- CsPbF5 (space group Imma): ML-r²SCAN hole effective mass m_p* 7 mₑ
- SrCaSeIBr (space group P1, triclinic): ML-r2SCAN+rVV10 hole effective mass m_p* 2.8 mₑ
- Mg3CaCuSi6O17 (space group Ama2, orthorhombic): ML-r²SCAN hole effective mass m_p* 20 mₑ
- SrLiInSb2 (space group Cmc21, orthorhombic): ML-HSE06 with spin-orbit coupling where it matters, averaged at 300 K, over all directions direction-averaged hole mass from HSE06 0.28 mₑ
- Cd3(C4O4)2(OH)2 (space group C2/m, monoclinic): ML-r2SCAN+rVV10 hole effective mass m_p* 2.7 mₑ
- AcAlO3 (space group Pm-3m, cubic): ML-r²SCAN hole effective mass m_p* 1.6 mₑ
- La2VB2Mo2O14 (space group P-1, triclinic): ML-r²SCAN hole effective mass m_p* 19 mₑ
- Tl2ZnP2S6 (space group P-1, triclinic): ML-r2SCAN+rVV10 hole effective mass m_p* 1.4 mₑ
- Cs2TiSc2S6 (space group I-4m2): ML-r2SCAN+rVV10 hole effective mass m_p* 0.7 mₑ
- MnNbVO6 (space group Cm, monoclinic): ML-r2SCAN+U hole effective mass m_p* 6 mₑ
- Yb(CH3ON)2(HCO2)3 (space group C2, monoclinic): ML-r²SCAN hole effective mass m_p* 9 mₑ
- Tl5HF4 (space group I4/m, tetragonal): ML-r2SCAN+rVV10 hole effective mass m_p* 0.8 mₑ